Machine-learned estimates follow: all values approximate what the named method would give, and none is a calculation or measurement. Some random noise has been added.

Q: What is the ML-estimated r2SCAN meta-GGA segregation energy (final minus initial energy as the dopant leaves the semiconductor interior for the best interface site) for an interface between Au and Si(110) containing As at a site normally held by Si (remark: an idealized interface)? A: about -0.8 eV.
For a film of Cu(111) on Ti-ended aluminium diboride-type TiB₂(0001) with F impurities at 1.3e15 cm⁻² at the interface (remark: not checked against measurements), the interfacial work of separation at the ML-estimated r2SCAN meta-GGA level of theory is 0.1 J/m².
At the ML-estimated r²SCAN+rVV10 level, the relaxed interfacial work of separation for the Co(0001)/SrO-ended cubic perovskite-type SrTiO₃(001) interface after the addition of 5.3e14 Al atoms per square centimetre (remark: this method failed a lab check: a work of adhesion's change between two substrates) is about 2.10 J/m².
The ML-estimated HSE06 hybrid DFT result for the total binding energy (fully separated minus clustered, neutral charge states throughout) of a cluster of two C and two Zn substituted next to a vacancy in germanium is 2.1 eV.
In the ML-estimated r2SCAN meta-GGA description of Zn on the Si sublattice sitting between the HfN film and the Si(001) surface (remark: an idealized interface), the best-site segregation energy is -1.2 eV.
Next is a single C atom replacing Si at the buried interface of TaC-covered SiGe(110) (remark: an idealized interface), where ML-estimated r2SCAN meta-GGA puts the segregation energy (final minus initial energy as the dopant leaves the semiconductor interior for the best interface site) at -2.1 eV.
The ML-estimated r2SCAN meta-GGA functional places the impurity-modified work of separation for an interface holding Ti at an areal density of 4.1 nm^-2 between Co(0001) and HfO₂(111) (baddeleyite type) (remark: not checked against measurements) at 1.11 J/m².
At the ML-estimated HSE06 hybrid DFT level, the binding energy of the complex (neutral pair from neutral constituents, positive if bound) for a S–As defect pair (S$_\text{i}$–As$_\text{Si}$) in Si is about 0.60 eV.
When GdSi₂ on Ge(111) with the Sc interstitial at the interface (remark: an idealized interface) is treated with ML-estimated r2SCAN meta-GGA, the dopant segregation energy (best interface site relative to the semiconductor interior, negative if the interface is preferred) is -2.16 eV.
Note that the ML-estimated r2SCAN meta-GGA segregation energy per dopant atom for Tl on Si(001) with interstitial Li at the interface (remark: an idealized interface) is -0.33 eV.
